Approximate values: calculated results with some random noise added.

Note on H migration by the interstitial mechanism in LiTaO3 (R3c, rhombohedral, charge +1): migration barrier (along [1 -1 -1]) with approximate HSE06 hybrid DFT is 1.13 eV.
Question: For a substitutional tin impurity at the gallium site next to a substitutional aluminum impurity at the gallium site (Sn_Ga–Al_Ga) in monoclinic Ga2O3, what is the binding energy (positive if they attract) (between neutral defects) in approximate HSE06 hybrid DFT? Answer: 0.4 eV.
For B_Si at the a-Ti0.33(Si,Ge)0.67/Si0.5Ge0.5 contact (sample 4, plane 1, site 3, neighbors: 2 Ti, 2 Ge, 2 Si), the shift of the electron barrier expected from approximate HSE06+SOC is about 0.1 eV.
Going by approximate HSE06 hybrid DFT, the binding energy (positive if they attract) (between neutral defects) for a substitutional fluorine impurity at the nitrogen site next to a substitutional arsenic impurity at the nitrogen site (F_N–As_N) in wurtzite GaN (No. 186) should be 0.99 eV.
The value we adopt for the approximate r2SCAN meta-GGA upper bound on the migration barrier (in all three dimensions) of F_i migration in O2Si (No. 154, α-quartz, 1- charge state) is about 0.25 eV.
Approximate HSE06 hybrid DFT | a vacancy on the gallium sublattice next to a substitutional selenium impurity at the arsenic site (V_Ga–Se_As) in ZB AsGa (remark: v_Ga can rearrange into a lower defect) | binding energy (positive if they attract) (between neutral defects) | 2.00 eV
The predicted transition level above valence band (+4/+3) for an oxygen divacancy (V_O–V_O) in MgO (No. 225), using approximate HSE06 hybrid DFT, is 1.71 eV.
Density functional theory with approximate r2SCAN meta-GGA puts the solute-vacancy binding energy (positive if they attract) for diffusion of titanium-site gold via titanium vacancies in Ti (No. 194, hcp) at about 0.19 eV.
Within approximate r2SCAN (VASP, relaxed, cells: 2), the segregation energy from the bulk for P in a void of the film (site 1, with 1 Ti, 2 Ge and 4 Si as neighbours) at a contact of amorphous Ti0.50(Si,Ge)0.50 on Si0.5Ge0.5, sample 14 comes to 1.04 eV.
For a system consisting of InAs0.9375Sb0.0625/In0.8125Ga0.1875As on GaSb(001), the approximate HSE06+SOC hole barrier from the first layer into the second is about 0.05 eV.
The approximate HSE06 hybrid DFT data give the binding energy (positive if they attract) (between neutral defects) for a substitutional indium impurity at the cadmium site next to a substitutional arsenic impurity at the tellurium site (In_Cd–As_Te) in sphalerite-type CdTe as 2.43 eV.
Turning to I-42m Cu2HgGeS4(001) on R-3c LaAlO3(01-12), the approximate r2SCAN+rVV10 work of separation amounts to 0.9 J/m².
Note that the approximate HSE06+SOC shift of the electron barrier for the boron dopant replacing silicon at site 3 of atomic plane 3 (coordinated by 4 Si) at the interface between silicon and amorphous Ti0.50Si0.50, sample 7 is 0.46 eV.
This section concerns the interface of Ga0.8125Al0.1875N with Al0.9375In0.0625N (substrate: GaN(0001)), whose electron barrier from the first layer into the second in approximate HSE06+SOC is about 0.97 eV.
Turning to sulfur occupying the germanium site at the interface of GaAs grown on (001)-oriented germanium (1.55 x 10^14 cm^-2), the approximate HSE06 hybrid DFT shift of the band offsets (GaAs less Ge) amounts to 0.47 eV.
With exchange and correlation described by approximate HSE06 hybrid DFT, the migration barrier (in all three dimensions) for Ga_i migration in Ge (No. 227, diamond-cubic, 1+ charge state) is about 1.18 eV.
Result for F_i migration in HfO4Si (No. 141, zircon-type, 1+ charge state), approximate HSE06 hybrid DFT level, migration barrier (along [1 0 0]): about 1.90 eV.
